Values estimated by a neural network for possibly hypothetical materials (not simulated directly).

According to ML-DFT (r2SCAN), MgTa6S12 (space group P21/m) has an estimated band gap of 0.00 eV.